Values estimated by a neural network for materials that may not exist (not simulated directly)

1. film of Lu3Si5 on diamond (111): ML-r²SCAN interfacial energy σ 2.75 J m-2
2. film of Nb3Pt on silicon (111): ML-r²SCAN interfacial energy σ 0.10 J m-2